# Neural-network predictions (not first-principles results)

[ML-r2SCAN] Ag₂S₂Sr(0001) surface (P3̄m1): ionization energy = 5.11 eV
[ML-r2SCAN] CsErO₇P₂(100) surface (P2₁/c) (remark: 4f levels left out): ionization energy = 6.41 eV